ML estimates for real and hypothetical materials.

Task: estimate the ML-r2SCAN result for SrTm2Te4O12 (P222, #16) (remark: 4f levels left out).
Answer: predicted Eg 3.46 eV

Q: What does ML-r²SCAN+rVV10 give for Be6BPO4N4 (Pnma)?
A: The predicted Eg is 5.77 eV.

Task: estimate the ML-r2SCAN result for La3Nb2Zn12Ge19 (P4/mmm, #123).
Answer: predicted Eg 0.00 eV

Task: estimate the ML-r2SCAN result for Ba3Mg5Al6Cu3Ru2 (Imm2, #44).
Answer: predicted Eg 0.00 eV

Q: What does ML-r2SCAN give for ordered Sr0.5Ca0.5Zr0.75Ti0.25O3 (Cmm2, #35)?
A: The predicted Eg is 3.32 eV.

Task: estimate the ML-r2SCAN result for NiTiN2 (R-3m, #166).
Answer: predicted Eg 0.39 eV

Task: estimate the ML-r²SCAN+rVV10 result for Sb2SeS2 (C2/m, #12).
Answer: predicted Eg 1.11 eV

Q: What does ML-r2SCAN give for Fe3CuC2 (P6/mmm)?
A: The predicted Eg is 0.00 eV.

Task: estimate the ML-r2SCAN result for Ac16Zr6Zn6Sn3Rh10 (Cm, #8).
Answer: predicted Eg 0.00 eV

Q: What does ML-r2SCAN give for Mg2NiB6 (Pbam, #55)?
A: The predicted Eg is 0.00 eV.

Q: What does ML-r2SCAN give for Ti6Mn3V5In3Mo (Pmc2_1, #26)?
A: The predicted Eg is 0.00 eV.

Q: What does ML-r2SCAN give for ZnVN2 (I-42d)?
A: The predicted Eg is 0.00 eV.